Estimates, from a fitted model

Columns: ML-estimated thermal conductivity λ [W/mK]; ML-estimated enthalpy of formation [eV/atom]
Ag9BiTe6, 0.228, -0.14
Sm3Tl6SbSe9, 0.423, -1.06
AlHF2, 10.3, -2.71
Ni2O, 23.9, -0.62
cubic Mg8Si3Ge (#225), 3.95, -0.27
Cu0.3Sr4.7Al9, 18.1, -0.29
Nb4GeTe4, 1.21, -0.53
Ba0.9Sr0.1SnGe3O9, 2.63, -2.20